# Properties predicted by machine learning for possibly hypothetical materials

1. crystalline Ti3VN4 on amorphous ZrO2: ML-r2SCAN (remark: a learned potential made the glass) unrelaxed work of separation 1.91 J/m²
2. Zr3In electrode on a-SiO2: ML-r2SCAN (remark: a learned potential made the glass) unrelaxed work of separation 1.49 J/m²